In place of calculations or measurements, all entries below give a machine-learned model's estimate of what the named method would yield. Some random noise has been added.

ML-HSE06 | a selenium–scandium defect pair (Se(O)–Scᵢ) in C-type yttrium oxide | binding energy (positive if they attract) (between neutral defects) | 0.5 eV
With exchange and correlation described by ML-HSE06, the E_bind (positive means attraction) for neutral pair from neutral constituents for the niobium-manganese pair (Nb_i–Mn_Ga) in monoclinic InGaZnO4 (P2/m, ordered arrangement of the alloy atoms) is 1.5 eV.
For the complex formed by carbon on the gallium site and indium on the gallium site in beta-Ga2O3, the association energy (> 0 is attractive) for neutral pair from neutral constituents at the ML-HSE06 level of theory is 0.57 eV.
For the (Be_Hf–Cr_Zr) defect complex in HZO (HfZrO4) (Pc, ordered alloy), the ML-HSE06 pair binding energy (positive = bound) for neutral pair from neutral constituents is 1.4 eV.
ML-HSE06 Eb for neutral pair from neutral constituents (isolated defects minus complex) for the tantalum–iron complex (Ta_i–Fe_i) in 4H-carborundum: 2.5 eV.
For the E_b for neutral pair from neutral constituents (positive = bound) of a complex of an interstitial silver atom and a substitutional palladium impurity at the hafnium site in ordered Hf₀.₅Zr₀.₅O₂ (Pc, no. 7, ordered alloy), ML-HSE06 yields 5.65 eV.
In the case of 1L MoS₂ containing the Mo adatom and the Ru adatom as nearest neighbours, the pairing energy (isolated neutral defects minus neutral pair, positive if bound) from ML-HSE06 is about 2.3 eV.
The entry for a nearest-neighbor Se(Te)–Si(Te) pair in zinc-blende CdTe (F-43m, No. 216) records the ML-HSE06 binding energy (positive if they attract) (between neutral defects) as about 0.1 eV.
The entry for a tungsten–tantalum defect pair (W_Ge–Ta_Ge) in α-quartz GeO2 (P3121) records the ML-HSE06 binding energy Eb for neutral defects (positive = bound) as 2.66 eV.
This section concerns Be at a site normally held by W adjacent to the N_S substitutional defect in 1L WS₂, whose neutral-pair binding energy (positive when the pair is more stable than its separate neutral parts) in ML-HSE06 is 1.30 eV.
As for a vacancy–Pt defect pair (V_In–Pt_i) in cubic In2O3, the pairing energy (neutral defects, positive = bound) with ML-HSE06 comes out at about 8.4 eV.
ML-HSE06 | the complex formed by Si on the La site and Sb on the O site in A-La2O3 | binding energy (positive if they attract) (between neutral defects) | 3.4 eV
Modelling a Li substitutional on Ga next to a Sr substitutional on Ga in GaP with ML-HSE06, one finds that the binding energy (positive if they attract) (between neutral defects) is 0.52 eV.
The short answer is that the ML-HSE06 association energy for neutral defects (isolated defects minus complex) for Ba_Hf-C_Hf in Hf1 O2 (Pca21) is 0.9 eV.
For the pairing energy (positive = bound) for neutral pair from neutral constituents for Au replacing Ti neighboring an interstitial Na atom (Au_Ti–Na_i) in rutile (titanium dioxide), the ML-HSE06 value is 2.7 eV.
We consider Si on As's site next to interstitial vanadium in zinc-blende GaAs (F-43m), for which the ML-HSE06 E_b for neutral pair from neutral constituents (isolated defects minus complex) is 2.0 eV.
We consider the lithium-carbon pair (Liᵢ–Cᵢ) in rutile titanium(IV) oxide (P4₂/mnm), for which the ML-HSE06 association energy for neutral pair from neutral constituents (energy released on pairing) is about 0.6 eV.
